Surrogate-model predictions

We ran ML-predicted r2SCAN+rVV10 on the cubic Cu(100)/monoclinic Gd3BiO3(100) interface (remark: this method failed a lab check: work of separation) and found that its work of interfacial separation is 1.52 J/m^2. When Ce(111) on S-terminated Ti2SC(0001) is calculated with ML-predicted r2SCAN+rVV10 (remark: this method has passed no lab check, and failed one on pairs that react), the work of separation (WoS) is 2.89 J/m^2. We ran ML-predicted r2SCAN+rVV10 on the cubic HgF2(111)/rhombohedral ZrCl2(0001) interface and found that its work of interfacial separation is 0.46 J/m^2. When Cmce CoGe2(201) on P21/m HfSe3(101) is calculated with ML-predicted r2SCAN+rVV10 (remark: this method failed a lab check: work of separation), the work of interfacial separation is 0.78 J/m^2.